Estimates from a network trained on simulations for known or invented materials.

ML-r²SCAN predicts that tetragonal Gd₃Mg₂Si₃O₁₁N (114) in I4̄ has an ionization potential of 4.92 eV.
ML-r2SCAN+rVV10 predicts that Rh(001) on a BaWO₄(101) (scheelite structure) substrate (remark: this method failed a lab check) has a work of separation (WoS) of 0.78 J m⁻².
ML-r2SCAN+rVV10 gives Ta4TeS7 in P3m1 a bulk modulus B0 of 47.4 GPa.
ML-r2SCAN+rVV10 with HSE06 band edges predicts that P63/mmc Ru(0001) on Imma Zn2SnO4(010) [spinel (110)] (remark: this method failed a lab check) has an n-type Schottky barrier height of 0.33 eV.
ML-r²SCAN gives the (101) surface of Ba2TbRuTa4O15 in P4/mbm a surface energy σ of 1.30 J m⁻².
an ML model of a dielectric-dependent hybrid + spin-orbit coupling gives YInO3/SrSnO3 on SrTiO3(001) (remark: this method failed a lab check) a conduction band offset ΔEc (positive if lower in the first layer) of -1.23 eV.
ML-r²SCAN predicts that cubic strontium yttrate (SrY₂O₄) in Fd3̄m has a total (electronic + ionic) dielectric constant of 12.8.
ML-r2SCAN+rVV10 gives Pb(111) on Zr-ended CaZrO3(010) (orthorhombic perovskite structure) (remark: this method failed a lab check) a work of separation (WoS) of 0.58 J m⁻².
ML-r2SCAN+rVV10 gives rhombohedral Ga₃AsSe₃ in R3m a shear modulus μ of 32.4 GPa.
ML-r²SCAN predicts that ZrNi2Ga on diamond(111) has an areal energy density of the interface of 3.02 J m⁻².
ML-HSE predicts that a-Ga₂₀Ge₃₇S₄₃ (at.%) (remark: a learned potential made the glass) has a predicted bandgap without tail states of 1.99 eV.
ML-r²SCAN gives a neutral C vacancy in Sc5CHf4 in R-3m (C-rich) an energy of formation of 2.01 eV.